Estimates from a network trained on simulations for possibly hypothetical materials (not first-principles results):

ML-HSE06 + spin-orbit coupling predicts that the Ge$_{0.25}$Si$_{0.75}$/Ge$_{0.1875}$Si$_{0.8125}$ interface on Si$_{0.375}$Ge$_{0.625}$(001) has a predicted first layer's gap of 0.78 eV.